Estimated by a model fitted to DFT

Fm-3m ZrN(100) on I-42m Zr3GeO8(001) / ML-estimated r2SCAN+rVV10 (remark: this method failed a lab check: work of separation) / work of separation (WoS) 2.26 J m-2
Nb<sub>5</sub>Si<sub>3</sub> (100)/Ru<sub>4</sub>Si<sub>3</sub> (001) / ML-estimated r2SCAN+rVV10 / work of separation (WoS) 4.18 J m-2